Machine-learning estimates:

[ML-r2SCAN] SrMgZnCl6 (P-31c): transverse speed of sound = 2.32 km s⁻¹